Estimated by a model fitted to DFT

Calculations on Se on O's site next to Ta on Al's site in theta-Al2O3 in C2/m with surrogate HSE06 (remark: shallow levels aren't counted) yield a (+1/0) thermodynamic transition level above the valence band edge of 4.78 eV. Calculations on a S–Co defect pair (S_Si–Co_i) in diamond cubic Si with ML-HSE06 yield a binding energy of the complex (positive = bound) for S_Si[0] + Co_i[0] -> (S_Si–Co_i)[0] of 0.98 eV. With estimated HSE06, we obtain for a Ti–Zn defect pair (Ti_Ga–Zn_Ga) in cubic GaAs a binding energy of the complex (positive = bound) for neutral defects of 1.01 eV. Calculations on an Al–S defect pair (Al_Zr–S_O) in monoclinic ordered Hf0.5Zr0.5O2 in Pc, monoclinic (an ordered alloy) with ML-HSE06 (remark: shallow levels aren't counted) yield a (+7/+5) thermodynamic transition level below the conduction band edge of 4.75 eV. Calculations on a N–C defect pair (N_O–C_i) in beta-Ga2O3 in C2/m, monoclinic with surrogate HSE06 yield a binding energy of the complex (positive = bound) for N_O[+1] + C_i[+2] -> (N_O–C_i)[+3] of 0.34 eV. Calculations on a N–Sc defect pair (N_O–Sc_Hf) in monoclinic HfO2 with ML-estimated HSE06 (remark: shallow levels aren't counted) yield a (+4/+3) thermodynamic transition level above the valence band edge of 0.75 eV. With ML-predicted HSE06, we obtain for a Cd–N defect pair (Cd_Ga–N_i) in alpha-GaN a binding energy of the complex (positive = bound) for Cd_Ga[0] + N_i[+1] -> (Cd_Ga–N_i)[+1] of 1.33 eV. With ML-predicted HSE06, we obtain for C on La's site next to C on O's site in hexagonal La2O3 in P-3m1 a binding energy of the complex (positive = bound) for C_La[-5] + C_O[-2] -> (C_La–C_O)[-7] of 0.15 eV.